Estimates from a network trained on simulations for known or invented materials (not first-principles results):

ML-r2SCAN shifted to the HSE06 gap run on HgCdTe2 (Pbam) finished: birefringence Δn at long wavelengths = 0.29
ML-DFT-HSE06 run on BiInBr6 (P-1) finished: refraction index = 2.07
ML-DFT-r2SCAN run on BaRh3Zn2 (P6/mmm) finished: longitudinal sound velocity vL = 4.55 km s⁻¹
ML-HSE06 with spin–orbit coupling run on AlSb/In0.9375Ga0.0625P interface, strained to InP (001) finished: estimated energy gap of In0.9375Ga0.0625P = 1.35 eV
ML-r2SCAN+rVV10 run on K2PtI4Br2 (I4/mmm) finished: c-axis hole effective mass = 1.38 m0
ML-DFT-r2SCAN run on YScS2 (P-3m1) finished: plasmonic FOM (−Re ε/Im ε) at 633 nm = 1.48
ML-DFT-r2SCAN run on Sr2Au3Bi4 (Ibam) finished: width of the hyperbolic frequency range = 0.000 eV
ML-DFT-r2SCAN run on Ca6Ru3O14 (P3) finished: phonon free energy at 1000 K = -239 meV per atom